# Values estimated by a neural network for materials that may not exist

Q: What does ML-r2SCAN give for TaNb3V (C2/m)?
A: The Debye temp. is 272 K.